Neural-network predictions for materials that may not exist.

Within ML-r²SCAN with HSE06 band edges, O on P's site in FeP4 (P-1) (remark: further charges may be stable) is found to have a transition level above valence band (0/-1) of 1.57 eV.

N incorporated on the Te sublattice (N_Te) in Al2TeSe2 (Cc) was studied in ML-r²SCAN+rVV10 with HSE06 band edges (remark: further charges may be stable), where its transition level above valence band (0/-1) equals 0.29 eV.

Within ML-r²SCAN with HSE06 band edges, Al incorporated on the Ti sublattice (Al_Ti) in CaTiTeO6 (P312) (remark: further charges may be stable) is found to have a transition level above valence band (0/-1) of 1.53 eV.

Within ML-HSE06, a Hg vacancy (V_Hg) in Hg2Ge2As3P (C2) (remark: further charges may be stable) is found to have a transition level above valence band (0/-1) of 0.03 eV.

Interstitial P (P_i) in Ga5Sb4P (I-4) was studied in ML-r²SCAN with HSE06 band edges (remark: further charges may be stable), where its transition level above valence band (0/-1) equals 0.43 eV.

An O vacancy (V_O) in titanium orthosilicate (F-43m) was studied in ML-DD-RSH-CAM (remark: further charges may be stable), where its transition level above valence band (0/-1) equals 7.42 eV.

Within ML-DD-RSH-CAM, V on Pt's site in Pt2SnS6 (C2/m) (remark: further charges may be stable) is found to have a transition level above valence band (0/-1) of 1.07 eV.

N incorporated on the Se sublattice (N_Se) in SrCaSe2 (strontium calcium selenide) (P4/nmm) was studied in ML-r²SCAN+rVV10 with HSE06 band edges (remark: further charges may be stable), where its transition level above valence band (0/-1) equals 1.26 eV.

Within ML-r²SCAN+rVV10 with HSE06 band edges, O incorporated on the S sublattice (O_S) in SrScCuTeS2 (Cmcm) (remark: further charges may be stable) is found to have a transition level above valence band (0/-1) of 1.36 eV.

Mg incorporated on the In sublattice (Mg_In) in Cu2InAlS4 (copper indium aluminum sulfide) (I-42m) was studied in ML-HSE06 (remark: further charges may be stable), where its transition level above valence band (0/-1) equals 0.11 eV.

Within ML-r²SCAN with HSE06 band edges, a N-on-Mn antisite defect (N_Mn) in Sr2MnN3 (strontium manganese nitride) (P-1) (remark: further charges may be stable) is found to have a transition level above valence band (0/-1) of 1.38 eV.

Se vacancy in Ag3InAl2Se6 (I-4) was studied in ML-DD-RSH-CAM (remark: further charges may be stable), where its transition level above valence band (0/-1) equals 2.07 eV.

Hf incorporated on the Al sublattice (Hf_Al) in aluminium phosphate (I4_1/amd) was studied in ML-HSE06 (remark: further charges may be stable), where its transition level above valence band (0/-1) equals 7.43 eV.

Within ML-r²SCAN with HSE06 band edges, B incorporated on the Ge sublattice (B_Ge) in Ni2CdGeSeS3 (Cm) (remark: further charges may be stable) is found to have a transition level above valence band (0/-1) of 0.25 eV.

Within ML-HSE06, a F vacancy (V_F) in Cs3(CO3)F (R-3c) (remark: further charges may be stable) is found to have a transition level above valence band (0/-1) of 5.54 eV.

Within ML-HSE06, N on O's site in Ge(SeO3)2 (P21/c) (remark: further charges may be stable) is found to have a transition level above valence band (0/-1) of 2.53 eV.

Within ML-HSE06, Si on As's site in Ga5As3O3 (Pmm2) (remark: further charges may be stable) is found to have a transition level above valence band (0/-1) of 0.23 eV.

An Ag vacancy (V_Ag) in BeZn3Ag2Te2O11 (P3) was studied in ML-r²SCAN with HSE06 band edges (remark: further charges may be stable), where its transition level above valence band (0/-1) equals 0.97 eV.

Hf incorporated on the Y sublattice (Hf_Y) in yttrium carbonate (I2_13) was studied in ML-r²SCAN with HSE06 band edges (remark: further charges may be stable), where its transition level above valence band (0/-1) equals 6.44 eV.

Within ML-r²SCAN+rVV10 with HSE06 band edges, a S-on-Al antisite defect (S_Al) in zinc thioaluminate (R32) (remark: further charges may be stable) is found to have a transition level above valence band (0/-1) of 1.28 eV.

Within ML-r²SCAN with HSE06 band edges, Fe incorporated on the In sublattice (Fe_In) in indium titanate (Pnma) (remark: further charges may be stable) is found to have a transition level above valence band (0/-1) of 3.19 eV.

Vanadium incorporated on the Bi sublattice in Bi2P4O13 (C2/c) was studied in ML-r²SCAN with HSE06 band edges (remark: further charges may be stable), where its transition level above valence band (0/-1) equals 3.83 eV.

Al incorporated on the O sublattice (Al_O) in Gd2GeO5 (C2/c) was studied in ML-r²SCAN (remark: further charges may be stable), where its transition level above valence band (0/-1) equals 3.91 eV.

Sb incorporated on the Te sublattice (Sb_Te) in BaSrTe4 (barium strontium telluride) (P4/nbm) was studied in ML-DD-RSH-CAM (remark: further charges may be stable), where its transition level above valence band (0/-1) equals 0.17 eV.